Surrogate-model predictions

formula & functional & remark & ideal work of separation [J/m2] \\
\hline
CsCl-type VTc(100)/γ-Li$_3$PO$_4$(101) & ML-predicted r2SCAN+rVV10 & this method failed a lab check: work of separation & 1.2 \\
hexagonal Ti$_2$AlC(0001)/Mn5Si3-type Y$_5$Si$_3$(10$\bar{1}$0) & ML-predicted r2SCAN+rVV10 & - & 3.31 \\
body-centered cubic W(111)/cubic LaB$_6$(111) & ML-predicted r2SCAN+rVV10 & - & 3.13 \\
fcc Cu(110)/tetragonal Ti$_5$Te$_4$(100) & ML-predicted r2SCAN+rVV10 & - & 0.97 \\
cubic ZrIr$_3$(111)/rhombohedral B$_{13}$C$_2$(0001) & ML-predicted r2SCAN+rVV10 & - & 5.73 \\
L12 TmIn$_3$(110)/cubic ScPdSb(110) & ML-predicted r2SCAN+rVV10 & this method failed a lab check: work of separation & 2.26 \\
cubic Rb$_2$PbCl$_6$(110)/spinel MgSc$_2$S$_4$(110) & ML-predicted r2SCAN+rVV10 & - & 0.69 \\
R-3m SrCN2(01-12) on Cmc21 ZrGeTe4(010) & ML-predicted r2SCAN+rVV10 & - & 0.28 \\
rutile-type IrO$_2$(100)/rhombohedral InF$_3$(0001) & ML-predicted r2SCAN+rVV10 & this method failed a lab check: work of separation & 0.77 \\
cubic HfW$_2$(111)/cubic Li$_2$Te(110) & ML-predicted r2SCAN+rVV10 & this method failed a lab check: work of separation & 1.44 \\
Fm-3m Au(111) on Fd-3m LaPt2(100) & ML-predicted r2SCAN+rVV10 & - & 2.44 \\
CsCl-type ErMg(100)/B1 LiF(100) & ML-predicted r2SCAN+rVV10 & this method failed a lab check: work of separation & 0.53 \\
V(110) deposited on Ti-terminated Mn5Si3-structured Ti$_5$Si$_3$(0001) & ML-predicted r2SCAN+rVV10 & this method has passed no lab check, and failed one on pairs that react & 3.89 \\
hexagonal ZrNi$_3$(0001)/cubic Mg$_2$Sn(111) & ML-predicted r2SCAN+rVV10 & this method failed a lab check: work of separation & 2.17 \\
cubic K$_2$PdCl$_6$(111)/cubic BAs(111)B & ML-predicted r2SCAN+rVV10 & - & 1.19 \\
rhombohedral Pt$_2$Te$_3$(0001)/t-HfO$_2$(100) & ML-predicted r2SCAN+rVV10 & this method failed a lab check: work of separation & 0.55 \\
La(001) on MgO(110) (rock salt structure) & ML-predicted r2SCAN+rVV10 & this method failed a lab check: a work of adhesion's change between two substrates & 1.86 \\
Ru(0001) deposited on C49-structured HfSi$_2$(111) & ML-predicted r2SCAN+rVV10 & this method has passed no lab check, and failed one on pairs that react & 4.78 \\
W5Si3-type V$_5$Si$_3$(100)/L12 TmIn$_3$(100) & ML-predicted r2SCAN+rVV10 & - & 3.36 \\
tetragonal CrO$_2$(101)/3C-Ag(110) & ML-predicted r2SCAN+rVV10 & - & 1.61 \\
cubic TiIr$_3$(111)/cubic LaMg$_2$(111) & ML-predicted r2SCAN+rVV10 & - & 3.4 \\
zircon-type TaBO$_4$(100)/orthorhombic SrH$_2$(011) & ML-predicted r2SCAN+rVV10 & - & 1.56 \\
Pm-3m YMg(110) on P2/c GdTaO4(001) & ML-predicted r2SCAN+rVV10 & this method failed a lab check: work of separation & 1.6 \\
I-42m V3S(100) on Fm-3m GeTe(100) & ML-predicted r2SCAN+rVV10 & this method failed a lab check: work of separation & 2.22 \\